Neural-network predictions for known or invented materials

the CoAl(110)–Li3PO4(110) interface was studied in ML-r2SCAN+rVV10 with HSE06 band edges, where its Schottky barrier to the conduction band equals 4.60 eV.
Within ML-r2SCAN+rVV10 with HSE06 band edges, the CoAl(110)–CdF2(111) interface is found to have a Schottky barrier to the conduction band of 0.22 eV.
Nb(110) on MgO(001) (rock salt structure) was studied in ML-r2SCAN+rVV10 with HSE06 band edges, where its Schottky barrier to the conduction band equals 2.60 eV.
Within ML-r2SCAN+rVV10 with HSE06 band edges, the Ce(111)–YAlO3(010) interface is found to have a Schottky barrier to the conduction band of 3.04 eV.
Within ML-r2SCAN+rVV10 with HSE06 band edges, the Zn(0001)–MgF2(100) interface is found to have a Schottky barrier to the conduction band of 2.16 eV.
the Au(001)–BeO(10−10) interface was studied in ML-r2SCAN+rVV10 with HSE06 band edges, where its Schottky barrier to the conduction band equals 5.81 eV.
Within ML-r2SCAN+rVV10 with HSE06 band edges, the Cu3Au(111)–Hf-ended SrHfO3(010) interface is found to have a Schottky barrier to the conduction band of 2.70 eV.
Ir(001) on CaO(110) (rock salt structure) was studied in ML-r2SCAN+rVV10 with HSE06 band edges, where its Schottky barrier to the conduction band equals 2.49 eV.
Co(0001) on Ca-ended CaSnO3(010) (orthorhombic perovskite structure) was studied in ML-r2SCAN+rVV10 with HSE06 band edges, where its Schottky barrier to the conduction band equals 0.52 eV.
Cr(110) on NaTaO3(001) (orthorhombic perovskite structure) was studied in ML-r2SCAN+rVV10 with HSE06 band edges, where its Schottky barrier to the conduction band equals 0.02 eV.
Within ML-r2SCAN+rVV10 with HSE06 band edges, the Sb(0001)–Li3PO4(110) interface is found to have a Schottky barrier to the conduction band of 5.33 eV.
Os(0001) on AlF3(10−10) (rhombohedral trifluoride structure) was studied in ML-r2SCAN+rVV10 with HSE06 band edges, where its Schottky barrier to the conduction band equals 2.99 eV.
the Au(111)–TiO2-ended SrTiO3(001) interface was studied in ML-r2SCAN+rVV10 with HSE06 band edges, where its Schottky barrier to the conduction band equals 0.87 eV.
Hf(0001) on Mg-ended KMgF3(001) (cubic perovskite structure) was studied in ML-r2SCAN+rVV10 with HSE06 band edges, where its Schottky barrier to the conduction band equals 3.30 eV.
Within ML-r2SCAN+rVV10 with HSE06 band edges, the Ir(111)–MgWO4(−111) interface is found to have a Schottky barrier to the conduction band of 1.30 eV.
Within ML-r2SCAN+rVV10 with HSE06 band edges, Cu3Au(111) on SrF2(110) (fluorite structure) is found to have a Schottky barrier to the conduction band of 4.25 eV.
the Pd(001)–Li2O(111) interface was studied in ML-r2SCAN+rVV10 with HSE06 band edges, where its Schottky barrier to the conduction band equals 4.75 eV.
Within ML-r2SCAN+rVV10 with HSE06 band edges, TiN(001) on InTaO4(010) (wolframite structure) is found to have a Schottky barrier to the conduction band of 1.12 eV.
Within ML-r2SCAN+rVV10 with HSE06 band edges, the Tl(0001)–baddeleyite-structured HfO2(111) interface is found to have a Schottky barrier to the conduction band of 1.31 eV.
the La(001)–MgGa2O4(001) interface was studied in ML-r2SCAN+rVV10 with HSE06 band edges, where its Schottky barrier to the conduction band equals 0.40 eV.
Re(0001) on LaAlO3(11−20) (rhombohedral perovskite structure) was studied in ML-r2SCAN+rVV10 with HSE06 band edges, where its Schottky barrier to the conduction band equals 1.56 eV.
Within ML-r2SCAN+rVV10 with HSE06 band edges, the RuAl(110)–Ta2O5(110) interface is found to have a Schottky barrier to the conduction band of 1.63 eV.
Within ML-r2SCAN+rVV10 with HSE06 band edges, Mo(110) on Sr-ended SrSnO3(010) (orthorhombic perovskite structure) is found to have a Schottky barrier to the conduction band of -0.13 eV.
Within ML-r2SCAN+rVV10 with HSE06 band edges, Bi(0001) on In2O3(0001) (corundum structure) is found to have a Schottky barrier to the conduction band of -0.01 eV.